Learned estimates of DFT results for known or invented materials (not calculations).

Q: What does ML-r²SCAN+rVV10 give for glassy Y–W–O–N (22.2 at.% Y, 16.8 at.% W, 15.9 at.% O and 45.2 at.% N) (remark: a learned potential made the glass)?
A: The formation energy is -1.89 eV per atom.

Q: What does ML-r²SCAN+rVV10 give for glassy Zn–Sn–Ga–O (18.6 at.% Zn, 11.6 at.% Sn, 11.2 at.% Ga and 58.6 at.% O) (remark: a learned potential made the glass)?
A: The formation energy is -1.75 eV per atom.

Q: What does ML-r²SCAN+rVV10 give for amorphous Te90Ba10 oxide (remark: a learned potential made the glass)?
A: The formation energy is -1.27 eV per atom.

Q: What does ML-r²SCAN+rVV10 give for amorphous Pb51Sr49 oxide (remark: a learned potential made the glass)?
A: The formation energy is -1.99 eV per atom.

Task: estimate the ML-r²SCAN+rVV10 result for glassy Bi–Pb–O (23 at.% Bi, 21.2 at.% Pb and 55.8 at.% O) (remark: a learned potential made the glass).
Answer: formation energy -1.22 eV per atom

Q: What does ML-r²SCAN+rVV10 give for glassy Mg–B–Sn–O (22.7 at.% Mg, 12 at.% B, 8.2 at.% Sn and 57.1 at.% O) (remark: a learned potential made the glass)?
A: The formation energy is -2.55 eV per atom.

Task: estimate the ML-r2SCAN result for a-MoNi (atomic ratio Mo:Ni = 55:45) (remark: a learned potential made the glass).
Answer: formation energy 0.18 eV per atom

Q: What does ML-r²SCAN+rVV10 give for glassy PSeS (atomic ratio P:Se:S = 17:36:47) (remark: a learned potential made the glass)?
A: The formation energy is -0.01 eV per atom.